Machine-learning estimates, not calculations

Compound; Theory; Remark; Work of separation [J/m2]
monoclinic CuAl (11-2)/monoclinic Sr2Ru3O10 (100); surrogate r2SCAN+rVV10; -; 2.95
cubic Pt (110)/orthorhombic YFeO3 (001); surrogate r2SCAN+rVV10; this method failed a lab check: work of separation; 2.35
orthorhombic CaBr2 (100)/cubic Na3OCl (100); surrogate r2SCAN+rVV10; -; 1.05
cubic LiGa (100)/cubic Rh (100); surrogate r2SCAN+rVV10; -; 3.76
cubic TmIn3 (100)/tetragonal V3S (110); surrogate r2SCAN+rVV10; -; 2.41
cubic Co2FeAl (110)/tetragonal Bi2O2Te (112); surrogate r2SCAN+rVV10; this method failed a lab check: work of separation; 1.49
cubic Li (111)/cubic Rh2P (111); surrogate r2SCAN+rVV10; -; 2.39
rhombohedral KLaTe2 (10-14)/tetragonal LaOF (100); surrogate r2SCAN+rVV10; -; 0.61
P63/mmc WB2(10-12) on Fm-3m NbN(100); surrogate r2SCAN+rVV10; -; 3.19
trigonal Ag2F (01-11)/cubic ErNiSb (110); surrogate r2SCAN+rVV10; this method failed a lab check: work of separation; 2.21
cubic Nb (110)/tetragonal GdVO4 (110); surrogate r2SCAN+rVV10; this method failed a lab check: work of separation; 2.03
tetragonal TaTe4 (100)/hexagonal Pt2Ge (10-11); surrogate r2SCAN+rVV10; -; 1.37
Cmcm CaAg(010) on I4/mmm NbGa3(112); surrogate r2SCAN+rVV10; -; 1.71
tetragonal Ni3P (100)/cubic VH2 (110); surrogate r2SCAN+rVV10; -; 3.18
hexagonal TiB2 (0001)/orthorhombic AlInN2 (100) [wurtzite (11-20)]; surrogate r2SCAN+rVV10; this method failed a lab check: work of separation; 4.11
P42/mnm TiO2(100) on Fm-3m CaSe(100); surrogate r2SCAN+rVV10; -; 0.39